# Approximate values from a learned model for materials that may not exist

Fm-3m Ni(100)/Fm-3m BaSe(100); ML-r2SCAN+rVV10 (remark: this method failed a lab check); work of separation: 1.35 J/m²
I4<sub>1</sub>/a BaWO<sub>4</sub>(001)/F-43m AlP(100); ML-r2SCAN+rVV10 (remark: this method failed a lab check); work of separation: 1.29 J/m²
Pnma CoB(001)/Pm-3m NdZn(111); ML-r2SCAN+rVV10 (remark: this method failed a lab check); work of separation: 3.67 J/m²
P4/nmm SnO(001)/P2<sub>1</sub>/c HfO<sub>2</sub>(11-1); ML-r2SCAN+rVV10 (remark: this method failed a lab check); work of separation: 0.47 J/m²
P-6m2 MoP(10-11)/I4<sub>1</sub>/amd In<sub>2</sub>S<sub>3</sub>(001); ML-r2SCAN+rVV10 (remark: this method failed a lab check); work of separation: 1.64 J/m²
Im-3m Mo(110) on R3m Ga3PO7(11-20); ML-r2SCAN+rVV10 (remark: this method failed a lab check); work of separation: 2.82 J/m²
R-3m KSmS<sub>2</sub>(10-14)/Pnma Sr<sub>2</sub>Si(001); ML-r2SCAN+rVV10 (remark: this method failed a lab check); work of separation: 0.72 J/m²
Immm Sr<sub>2</sub>PdO<sub>3</sub>(001)/Fd-3m Lu<sub>2</sub>Ti<sub>2</sub>O<sub>7</sub>(110); ML-r2SCAN+rVV10 (remark: this method failed a lab check); work of separation: 1.13 J/m²
R-3m Bi2Se3(0001) on P63/mmc AuSn(10-11); ML-r2SCAN+rVV10 (remark: this method failed a lab check); work of separation: 0.65 J/m²
R-3m TlBiS2(0001) on P-4m2 AlInP2(100) [zincblende (110)]; ML-r2SCAN+rVV10 (remark: this method failed a lab check); work of separation: 0.33 J/m²
Fddd RuGa<sub>2</sub>(111)/Pnma La<sub>2</sub>TiO<sub>5</sub>(100); ML-r2SCAN+rVV10 (remark: this method failed a lab check); work of separation: 1.35 J/m²
Fm-3m Ag(110)/I4/mmm Ca<sub>4</sub>Sb<sub>2</sub>O(001); ML-r2SCAN+rVV10 (remark: this method failed a lab check); work of separation: 1.13 J/m²
P63/mmc Cr2AlC(0001) on F-43m BAs(110); ML-r2SCAN+rVV10 (remark: this method failed a lab check); work of separation: 3.52 J/m²
Im-3m Nb(110)/P6<sub>3</sub>/m Nb<sub>3</sub>S<sub>4</sub>(10-10); ML-r2SCAN+rVV10 (remark: this method failed a lab check); work of separation: 2.56 J/m²
P4<sub>2</sub>/mnm GeO<sub>2</sub>(101)/Fm-3m CdF<sub>2</sub>(110); ML-r2SCAN+rVV10 (remark: this method failed a lab check); work of separation: 0.99 J/m²
Pm-3m Na3OCl(100) on Pm-3m YAg(110); ML-r2SCAN+rVV10 (remark: this method failed a lab check); work of separation: 1.63 J/m²